rhombohedral AlMg<sub>2</sub>Ca<sub>4</sub> [R-3m, no. 166]
functional: ML-r2SCAN
predicted energy band gap: 0.00 eV

rhombohedral ordered In<sub>0.5</sub>Ga<sub>0.5</sub>Cu<sub>7</sub>Ag<sub>7</sub>Pd [R-3m, no. 166]
functional: ML-r2SCAN
predicted energy band gap: 0.00 eV

Zn7BeIn8Fe8O32 [Fmm2]
functional: ML-r2SCANh
predicted energy band gap: 2.63 eV

monoclinic Bi<sub>2</sub>PtVLa [P2<sub>1</sub>/m, no. 11]
functional: ML-r2SCAN+rVV10
predicted energy band gap: 0.00 eV

orthorhombic Nb<sub>2</sub>ScBaN<sub>5</sub> [Pnma, no. 62]
functional: ML-r2SCAN+rVV10
predicted energy band gap: 1.52 eV

tetragonal Ga<sub>3</sub>Ni<sub>4</sub>Mn [P4/mmm, no. 123]
functional: ML-r2SCAN
predicted energy band gap: 0.00 eV

Zr2TiZnNi6Rh3 [P-3m1]
functional: ML-r2SCAN
predicted energy band gap: 0.00 eV

monoclinic TiAgOF<sub>3</sub> [P2<sub>1</sub>, no. 4]
functional: ML-r2SCANh
predicted energy band gap: 3.25 eV

Ba8PdAs2 [C2/m]
functional: ML-r2SCAN
predicted energy band gap: 0.00 eV

CoNi2Pt6 [P-1]
functional: ML-r2SCAN
predicted energy band gap: 0.00 eV

Zn5Cr10Co5Mo4W6 [Amm2]
functional: ML-r2SCAN
predicted energy band gap: 0.00 eV

Ca2NiRhSi2 [P-4m2]
functional: ML-r2SCAN
predicted energy band gap: 0.00 eV

tetragonal Zn<sub>17</sub>NbZr [P4/nmm, no. 129]
functional: ML-r2SCAN
predicted energy band gap: 0.00 eV

orthorhombic Co<sub>2</sub>SrSi<sub>2</sub> [Fddd, no. 70]
functional: ML-r2SCAN
predicted energy band gap: 0.00 eV

Sc4Bi2N [I4/mmm]
functional: ML-r2SCAN
predicted energy band gap: 0.00 eV

ZrAuSb2 [Amm2]
functional: ML-r2SCAN
predicted energy band gap: 0.00 eV